Au5In2Ga in P1 by ML-DFT (r2SCAN) → permittivity at 633 nm (ε1) -23
RbAg3S2 in C2/m by ML-DFT (r2SCAN) → electron polaron binding 21 meV
BaY2Te4 in I-42d by ML-r²SCAN+rVV10 → elastic constant (C13) 25 GPa
Pt4Rh4Al in P3m1 by ML-DFT (r2SCAN) → net moment 0.00 μB per atom
ZrCr2O8 in P-1 by ML-hybrid DFT (HSE06) → estimated least direct gap 3.4 eV
Y3WO6(InO3) in P63 by ML-DFT (r2SCAN) → largest harvesting figure 2.2 GPa
SrAcLuO4 in I4mm by ML-r²SCAN shifted to the HSE06 gap → refractive index at long wavelengths 2.0
TmAgSeS in P-421m, calculated at 300 K by ML-r²SCAN+rVV10 → lattice thermal diffusivity 0.9 mm²/s
Rb4Hf6Zr2Te15O3 in C2/m by ML-r²SCAN+rVV10 → elastic constant (C12) 16 GPa
Zr2GeC in Amm2 by ML-DFT (r2SCAN) → resistivity times mean free path along worst axis 25 ×10⁻¹⁶ Ω m²
P-3m1 CaMg2Sb2(0001)/F-43m GaP(110) by ML-r²SCAN+rVV10 → interface dipole -1.3 eV
amorphous Ge7Te93 by ML-r²SCAN+rVV10 (remark: a learned potential made the glass) → mean bond length 2.81 Å